Machine-learning estimates, not calculations

- Ti(0001) on HfGeO4(112) (scheelite structure): ML-r2SCAN+rVV10 (remark: this method failed a lab check: a work of adhesion's change between two substrates) separation work 3.95 J/m^2
- TaN(10-10) [P-62m]/TiAlN₂(001) [rock salt (100)] stack: ML-r2SCAN+rVV10 ideal work of separation (W_sep) 4.02 J/m^2
- BaAg₂(011)/CaTi₂O₄(021) stack: ML-r2SCAN+rVV10 ideal work of separation (W_sep) 1.78 J/m^2
- Pt₂Si₃(10-10)/Os(10-10) stack: ML-r2SCAN+rVV10 ideal work of separation (W_sep) 3.82 J/m^2
- Ti₃Se₄(10-10)/DyNiSb(110) stack: ML-r2SCAN+rVV10 (remark: this method failed a lab check: work of separation) ideal work of separation (W_sep) 1.35 J/m^2
- NbP(101)/ZrPtGe(101) stack: ML-r2SCAN+rVV10 ideal work of separation (W_sep) 3.23 J/m^2
- Ag₂MoO₄(110)/PbTe(110) stack: ML-r2SCAN+rVV10 ideal work of separation (W_sep) 0.87 J/m^2
- CuAl(11-2)/body-centered cubic W(110) stack: ML-r2SCAN+rVV10 ideal work of separation (W_sep) 4.25 J/m^2
- SmSF(001)/HfSe₃(101) stack: ML-r2SCAN+rVV10 ideal work of separation (W_sep) 0.48 J/m^2
- VRh₃(110)/Ru(0001) stack: ML-r2SCAN+rVV10 ideal work of separation (W_sep) 4.81 J/m^2
- Co₂MnSi(110)/ilmenite-type CaSnO₃(10-14) stack: ML-r2SCAN+rVV10 (remark: this method failed a lab check: work of separation) ideal work of separation (W_sep) 1.65 J/m^2
- P-3m1 Sc2C(01-11) on I4/mcm TiSb2(101): ML-r2SCAN+rVV10 ideal work of separation (W_sep) 1.94 J/m^2
- TiRe(110)/cubic ZnS(110) stack: ML-r2SCAN+rVV10 (remark: this method failed a lab check: work of separation) ideal work of separation (W_sep) 2.61 J/m^2
- NbIr(110)/Ba₂Bi₂O₅(100) stack: ML-r2SCAN+rVV10 (remark: this method failed a lab check: work of separation) ideal work of separation (W_sep) 1.86 J/m^2
- Ca₃SnO(110)/AlF₃(01-12) stack: ML-r2SCAN+rVV10 ideal work of separation (W_sep) 0.61 J/m^2
- NbFeSb(100)/GaAs(110) stack: ML-r2SCAN+rVV10 ideal work of separation (W_sep) 1.6 J/m^2
- Ir(110)/Ba₂TiO₄(10-1) stack: ML-r2SCAN+rVV10 (remark: this method failed a lab check: work of separation) ideal work of separation (W_sep) 1.62 J/m^2
- P63/mmc Nb4AlC3(0001) on I4122 CdAs2(110): ML-r2SCAN+rVV10 (remark: this method failed a lab check: work of separation) ideal work of separation (W_sep) 2.65 J/m^2
- AuZn(110)/CuInSe₂(101) stack: ML-r2SCAN+rVV10 (remark: this method failed a lab check: work of separation) ideal work of separation (W_sep) 1.02 J/m^2
- Rh₂O₃(001)/LiCl(100) stack: ML-r2SCAN+rVV10 ideal work of separation (W_sep) 0.8 J/m^2
- Pnma Sb2S3(100) on Pnnm CaBr2(010): ML-r2SCAN+rVV10 ideal work of separation (W_sep) 0.22 J/m^2
- Fm-3m Ag(110) on P21/c SrBiO3(010): ML-r2SCAN+rVV10 (remark: this method failed a lab check: work of separation) ideal work of separation (W_sep) 1.31 J/m^2
- CuBr(110)/SnSe₂(0001) stack: ML-r2SCAN+rVV10 ideal work of separation (W_sep) 0.18 J/m^2
- Rb₂HgO₂(101)/GdNbO₄(110) stack: ML-r2SCAN+rVV10 ideal work of separation (W_sep) 0.87 J/m^2
- YCo₅(0001)/MgPSe₃(0001) stack: ML-r2SCAN+rVV10 (remark: this method failed a lab check: work of separation) ideal work of separation (W_sep) 1.79 J/m^2
- Ag₂O₃(010)/NaH(100) stack: ML-r2SCAN+rVV10 ideal work of separation (W_sep) 2.56 J/m^2
- P4/mmm PdHg(111) on Pm-3m PdCu3(100): ML-r2SCAN+rVV10 ideal work of separation (W_sep) 2.83 J/m^2
- Fm-3m NaCl(110) on Pnma SrSnO3(001): ML-r2SCAN+rVV10 ideal work of separation (W_sep) 0.98 J/m^2
- P63/mmc MnAs(10-10) on Cmcm ZrSi(010): ML-r2SCAN+rVV10 ideal work of separation (W_sep) 1.76 J/m^2
- Cs(111)/SrSn₂As₂(0001) stack: ML-r2SCAN+rVV10 ideal work of separation (W_sep) 0.51 J/m^2
- Co₂Al₉(001)/Ni₃P(110) stack: ML-r2SCAN+rVV10 ideal work of separation (W_sep) 3.11 J/m^2
- Ru₅Si₃(010)/Ti₃InN(100) stack: ML-r2SCAN+rVV10 ideal work of separation (W_sep) 4.09 J/m^2